Machine-learning estimates, not calculations

Crystal	Functional	Remark	Interfacial work of separation [J m-2]
P4/mmm TiAl(101) on I4/mcm W5Si3(100)	ML-predicted r2SCAN+rVV10	-	3
rutile IrO2(101) deposited on cubic CdS(110)	ML-predicted r2SCAN+rVV10	this method failed a lab check: work of separation	0.9
tetragonal NbTe4(100) deposited on cubic YZn(110)	ML-predicted r2SCAN+rVV10	-	1.8
P4/mcc NbTe4(110) on Fd-3m TiW(100) [bcc (100)]	ML-predicted r2SCAN+rVV10	-	2.9
P-3m1 SiTe2(0001) on Pm-3m YPd3(111)	ML-predicted r2SCAN+rVV10	-	1.8
NbSi2(0001)/Y(0001) interface	ML-predicted r2SCAN+rVV10	this method has passed no lab check, and failed one on pairs that react	3.2
orthorhombic FeAl6(100) deposited on tetragonal CrO2(100)	ML-predicted r2SCAN+rVV10	-	2.4
tetragonal MoO2(101) deposited on cubic ZnSe(110)	ML-predicted r2SCAN+rVV10	this method failed a lab check: work of separation	0.8